Estimated by a model fitted to DFT

| compound | method | remark | work of separation W_sep [J m⁻²] |
|---|---|---|---|
| iron(100) (Im-3m) on titanium dioxide (100) (P42/mnm) | ML-estimated r2SCAN+rVV10 | this method failed a lab check: work of separation | 1.61 |
| PtSn2(110) (Fm-3m) on Ti6O(10-10) (P-31c) | ML-estimated r2SCAN+rVV10 | - | 3.1 |